Estimates for ideal, clean interfaces

crystal & method & remark & work of separation [J/m^2] \\
\hline
Mo(110) on CaTiO3(100) (orthorhombic perovskite structure) & surrogate r²SCAN+rVV10 & this method failed a lab check: a work of adhesion's change between two substrates & 1.96 \\
m-LaVO4(010) with a monoclinic MoTe2(001) overlayer & surrogate r²SCAN+rVV10 & this method failed a lab check: work of separation & 0.27 \\
Pmmn Ag3Sn(021) on P63/mmc V2AlC(0001) & surrogate r²SCAN+rVV10 & - & 3.5 \\
corundum-type Cr2O3(01-12) with an orthorhombic BiVO4(010) overlayer & surrogate r²SCAN+rVV10 & - & 1.75 \\
face-centered cubic Pd(111) with a GdFeO3-type SrRuO3(100) overlayer & surrogate r²SCAN+rVV10 & - & 2.34 \\
B1 NaH(100) with a rhombohedral LiPb(11-20) overlayer & surrogate r²SCAN+rVV10 & this method failed a lab check: work of separation & 0.44 \\
cubic AuZn(100) with a hexagonal VP(10-10) overlayer & surrogate r²SCAN+rVV10 & - & 2.08 \\
Fd-3m YPt2(110) on Pnma Ru2Si(001) & surrogate r²SCAN+rVV10 & - & 3.85 \\
P4/mmm NbIr(110) on Pm-3m MgPd(111) & surrogate r²SCAN+rVV10 & - & 3.32 \\
trigonal La2O3(0001) with a hexagonal Nb3S4(10-10) overlayer & surrogate r²SCAN+rVV10 & this method failed a lab check: work of separation & 1.31 \\
GdFeO3-type SrRuO3(010) with a tetragonal ZrAl3(001) overlayer & surrogate r²SCAN+rVV10 & - & 4.65 \\
L12 Ni3Si(100) with an orthorhombic FeAl6(111) overlayer & surrogate r²SCAN+rVV10 & - & 4.81 \\
β-Co(111) with a hexagonal ZrB2(0001) overlayer & surrogate r²SCAN+rVV10 & - & 5.03 \\
cubic ZrIr3(111) with a cubic LaCd(110) overlayer & surrogate r²SCAN+rVV10 & - & 3.27 \\
P63/mmc Co(10-10) on F-43m GaAs(110) & surrogate r²SCAN+rVV10 & this method failed a lab check: work of separation & 2.11 \\
Sr(111)/Ti-terminated tetragonal perovskite-structured PbTiO3(100) stack & surrogate r²SCAN+rVV10 & this method failed a lab check: a work of adhesion's change between two substrates & 2.31 \\
orthorhombic SrCaGe(001) with a MgCu2-type ScNi2(111) overlayer & surrogate r²SCAN+rVV10 & this method failed a lab check: work of separation & 2.25 \\
Cmce CoGe2(110) on Fm-3m Co2MnGe(110) & surrogate r²SCAN+rVV10 & - & 3.19 \\
Fddd TiSi2(001) on R-3m PdCoO2(0001) & surrogate r²SCAN+rVV10 & - & 5.77 \\
t-HfO2(101) with a NaCl-type TbAs(100) overlayer & surrogate r²SCAN+rVV10 & this method failed a lab check: work of separation & 0.8 \\
P4/mmm TiAlN2(001) [rock salt (100)] on R-3m Sr2NBr(10-14) & surrogate r²SCAN+rVV10 & this method failed a lab check: work of separation & 1.19 \\
Pca21 HfO2(100) on F-43m BAs(110) & surrogate r²SCAN+rVV10 & - & 0.98 \\
orthorhombic Ag3Sn(001) with a MAX-phase Ti2GaN(0001) overlayer & surrogate r²SCAN+rVV10 & - & 3.22 \\
olivine-type BeAl2O4(100) with a tetragonal Zr2Si(101) overlayer & surrogate r²SCAN+rVV10 & this method failed a lab check: work of separation & 2.43 \\
bct In(101) with an orthorhombic TiGe2(010) overlayer & surrogate r²SCAN+rVV10 & - & 1.38 \\
orthorhombic SrCaSi(100) with a tetragonal CuAu(101) overlayer & surrogate r²SCAN+rVV10 & this method failed a lab check: work of separation & 1.69 \\
rhombohedral perovskite PrAlO3(0001) with a monoclinic ZnSiO3(100) overlayer & surrogate r²SCAN+rVV10 & - & 1.84 \\
Tl(0001)/monoclinic tungsten trioxide-structured WO3(010) stack & surrogate r²SCAN+rVV10 & this method failed a lab check: a work of adhesion's change between two substrates & 0.57 \\
CoAl(110)/β-YF3-structured YF3(111) stack & surrogate r²SCAN+rVV10 & this method failed a lab check: a work of adhesion's change between two substrates & 0.68 \\
hexagonal HfB2(0001) with a tetragonal Mo2B(101) overlayer & surrogate r²SCAN+rVV10 & - & 5.43 \\
zinc-blende BN(100) with a tetragonal SrO2(001) overlayer & surrogate r²SCAN+rVV10 & - & 3.55 \\
P6/mmm HfB2(11-20) on C2/c NdNbO4(010) & surrogate r²SCAN+rVV10 & this method failed a lab check: work of separation & 1.83 \\